A fitted model's guesses

copper aluminum sulfide (CuAlS2) in I-42d, absolute temperature 300 K / ML-r2SCAN meta-GGA / isotopically pure lattice thermal conductivity: 7 W/m·K
Ti3Ga2Cu9Bi3Sb in Pm / ML-r2SCAN meta-GGA / predicted energy gap: 0.0 eV
LiLuS2O8 in P2_1/m / ML-r2SCAN meta-GGA / effective mass of electrons: 2.0 m0
Y3Zr7Ag3Se18S2 in Amm2 / ML-HSE06 hybrid DFT / static relative permittivity: 20
zirconium boride (Zr5B3) in R-3m, (01-12) face / ML-r2SCAN meta-GGA / surface formation energy: 2.0 J/m^2
AlN in F-43m, Mg on Al's site / ML-HSE06 hybrid DFT (remark: further charges may be stable) / (0/-) thermodynamic transition level above the valence band edge: 0.8 eV
amorphous Ta71La29 oxide / ML-r²SCAN+rVV10 (remark: a learned potential made the glass) / density: 7.4 g/cm^3
Al2Si2O7 in C2/c, point defect V_O^0, at the O-rich extreme / ML-r2SCAN meta-GGA / formation energy E_f: 5.9 eV
Dy6RuCd5 in Cmmm / ML-r2SCAN meta-GGA (remark: 4f levels left out) / predicted energy gap: 0.0 eV
AlGaAs2(001)–Lu interface / ML-r2SCAN meta-GGA / specific interface energy γ_i: -2.6 J/m^2
Hf3ZrSb8Mo4S8 in R3m / ML-MS2 / K_0: 64 GPa
Hf2MoO6 in P-1, (010) surface, from the bulk band edges / ML-r²SCAN+U / IP: 6.6 eV
potassium zirconium chromium fluoride (K4ZrCr2F12) in P-3m1 / ML-r2SCAN meta-GGA / ε_∞: 2.3
Si0.15625Ge0.84375/Si0.6875Ge0.3125 on Si(110) / ML-HSE06 + spin-orbit coupling (remark: this method failed a lab check) / CBO (Si0.6875Ge0.3125 relative to Si0.15625Ge0.84375): -0.1 eV
magnesium vanadium nitride (Mg2VN3) in Cmc2_1 / ML-r2SCAN meta-GGA / electronic contribution to the dielectric constant from r2SCAN: 5.8
In0.25Ga0.75As0.375P0.625/Al0.0625Ga0.9375As0.75P0.25 on GaAs(110) / ML-HSE06 + spin-orbit coupling (remark: this method failed a lab check) / CBO (Al0.0625Ga0.9375As0.75P0.25 relative to In0.25Ga0.75As0.375P0.625): 0.0 eV
Cs2N3I in P4/mbm / ML-r2SCAN meta-GGA / effective mass of electrons: 0.7 m0
FeCo(110) (Pm-3m)/GeTe(11-20) (R3m) interface, coincidence cell 2 / ML-r²SCAN+rVV10 (remark: this method failed a lab check) / interfacial work of separation: 2.1 J/m^2
Ni3Ta2O8 in R-3m, (01-12) surface / ML-r2SCAN meta-GGA / surface formation energy: 1.0 J/m^2
BaMg2In4Ga in R-3m / ML-r2SCAN meta-GGA / G: 15 GPa
cobalt aluminum germanide (Co4Al3Ge) in R3 / ML-r2SCAN meta-GGA / G: 105 GPa
Ir3LuErGd3O12 in Pca2_1 / ML-r2SCAN meta-GGA / E_f: -2.7 eV per atom
bilayer CaPSe3 / ML-r²SCAN+rVV10 (remark: this method failed a lab check) / work of adhesion: 0.21 J/m^2
AlAgSiSe4 in R3 / ML-r2SCAN meta-GGA / static relative permittivity: 8